Ta11Au2C9 in R3m by ML-r²SCAN => E_coh 7.88 eV atom⁻¹
Ag2VO5 in P2_1/c by ML-r²SCAN+U+rVV10 => largest atom-resolved magnetic moment 0.41 Bohr magnetons